# Machine-learning estimates for materials that may not exist (not simulated directly)

monolayer antimonene contacted by NiSi2 (111)
functional: ML-r²SCAN+rVV10 with HSE06 band edges
remark: this method failed a lab check
Schottky barrier height for electrons: 0.89 eV

monolayer α-In2Se3 (octahedral In down) contacted by Ru (10-10)
functional: ML-r²SCAN+rVV10 with HSE06 band edges
remark: this method failed a lab check
Schottky barrier height for electrons: -0.04 eV